Approximate values from a learned model for materials that may not exist

NdNi4Bi3As4O20 in No. 2 (300 K) was studied in ML-r2SCAN+U, where its lattice thermal conductivity κ_l in the absence of isotopic disorder equals 1.93 W/(m·K). ZnWO4 in P-62c (at 300 K) was studied in ML-r2SCAN+U, where its lattice thermal conductivity κ_l in the absence of isotopic disorder equals 2.72 W/(m·K). B6TeO12 in No. 148 (temperature: 300) was studied in ML-r²SCAN, where its r2SCAN-BTE orientationally averaged lattice thermal conductivity at room temperature in the isotopically pure limit equals 4.1 W/(m·K). Ba2Si35C33 in Imm2 (at 300 K) was studied in ML-r²SCAN, where its lattice thermal conductivity κ_l in the absence of isotopic disorder equals 65 W/(m·K).